Estimated by a model fitted to DFT

{"formula": "InP (indium(III) phosphide)", "sg": "F-43m", "case": "interstitial nitrogen diffusion, zinc-blende, q = -3", "xc": "ML-estimated DFT-r2SCAN", "migration barrier [eV]": 1.65}
{"formula": "wurtzite beryllia", "case": "F_O-N_i complex", "xc": "surrogate DFT-HSE06", "remark": "shallow levels aren't counted", "charge-state transition level (2-/0) referenced to the VBM [eV]": 6.24}
{"formula": "zinc-blende gallium antimonide", "sg": "F-43m", "case": "Be_Ga-Ta_Ga complex", "xc": "ML-predicted DFT-HSE06", "binding energy Eb for neutral defects (isolated defects minus complex) [eV]": 0.03}
{"formula": "alpha-quartz silicon dioxide", "case": "F_O-Li_i complex", "xc": "estimated DFT-HSE06", "binding energy Eb for p-type limit, EF = Ev (isolated defects minus complex) [eV]": -1.11}
{"formula": "wurtzite gallium(III) nitride", "sg": "P6_3mc", "case": "Sr_Ga-Vac_Ga complex", "xc": "ML-DFT-HSE06", "binding energy Eb for neutral defects (isolated defects minus complex) [eV]": 2.37}
{"formula": "rutile stannic oxide", "case": "Zn_Sn-Fe_i complex", "xc": "ML-DFT-HSE06", "binding energy Eb for Zn_Sn^- + Fe_i^2+ ⇌ (Zn_Sn-Fe_i)^+ (isolated defects minus complex) [eV]": 3.2}
{"formula": "4H-silicon carbide", "case": "vanadium dopant on a silicon site next to an interstitial vanadium atom", "xc": "ML-estimated DFT-HSE06", "binding energy Eb for vanadium_Si^+ + vanadium_i^2+ ⇌ (vanadium_Si-vanadium_i)^3+ (isolated defects minus complex) [eV]": 0.34}
{"formula": "monoclinic zirconium oxide", "case": "Al_Zr-Cu_i complex", "xc": "ML-DFT-HSE06", "binding energy Eb for Fermi level at the host's own trapped hole's level (isolated defects minus complex) [eV]": 0.57}
{"formula": "HfZrO4", "sg": "Pc", "case": "Ca on Hf's site next to Ca on Zr's site, an ordered alloy", "xc": "estimated DFT-HSE06", "binding energy Eb for EF = Ev + Eg/2 (isolated defects minus complex) [eV]": -0.56}
{"formula": "ZnS", "sg": "F-43m", "case": "As migration by the interstitial mechanism, zinc-blende, charge 0", "xc": "ML-predicted DFT-r2SCAN", "migration barrier [eV]": 0.7}
{"formula": "Si2N2O (disilicon dinitride oxide)", "sg": "Cmc2_1", "case": "Be_Si-Cu_Si complex", "xc": "estimated DFT-HSE06", "binding energy Eb for Be_Si^2- + Cu_Si^- ⇌ (Be_Si-Cu_Si)^3- (isolated defects minus complex) [eV]": -0.71}
{"formula": "C (carbon)", "sg": "Fd-3m", "case": "Cl_i-Na_i complex", "xc": "ML-estimated DFT-HSE06", "binding energy Eb for Cl_i^- + Na_i^+ ⇌ (Cl_i-Na_i)^0 (isolated defects minus complex) [eV]": 2.26}